## Ta4CuB (P4/mcc)
ML-HSE results
estimated VBM–CBM gap: 0.00 eV

## Cs<sub>2</sub>AgNbS<sub>4</sub> (Fddd, No. 70)
ML-G0W0 with spin-orbit coupling results
estimated VBM–CBM gap: 3.99 eV

## LiSnGe<sub>2</sub>Si<sub>5</sub>As<sub>2</sub> (P3, No. 143)
ML-HSE results
estimated VBM–CBM gap: 0.54 eV

## Cu3MoTe4 (P3m1)
ML-HSE results
estimated VBM–CBM gap: 0.00 eV

## CaHgMo<sub>2</sub>O<sub>8</sub> (I-4, No. 82)
an ML model of an optimally tuned hybrid with spin-orbit coupling results
estimated VBM–CBM gap: 3.97 eV

## NaGe22Te35Mo5W8 (Pnma)
ML-HSE results
estimated VBM–CBM gap: 0.36 eV

## Ra<sub>3</sub>S<sub>2</sub>O<sub>9</sub> (P6<sub>3</sub>/mmc, No. 194)
ML-G0W0 with spin-orbit coupling results
estimated VBM–CBM gap: 6.83 eV

## Na<sub>9</sub>H<sub>14</sub>O<sub>6</sub> (P2<sub>1</sub>, No. 4)
ML-HSE results
estimated VBM–CBM gap: 4.37 eV

## Ba<sub>2</sub>TiAg<sub>2</sub>S<sub>2</sub>F<sub>4</sub> (P-1, No. 2)
ML-HSE results
estimated VBM–CBM gap: 1.67 eV

## Bi<sub>25</sub>TiO<sub>39</sub> (P1, No. 1)
ML-HSE results
estimated VBM–CBM gap: 1.29 eV

## Rb<sub>2</sub>NbF<sub>7</sub> (P2<sub>1</sub>/c, No. 14)
ML-HSE results
estimated VBM–CBM gap: 6.94 eV

## ordered Sr<sub>0.5</sub>Ca<sub>0.5</sub>Se (R3m, No. 160)
ML-HSE results
estimated VBM–CBM gap: 2.97 eV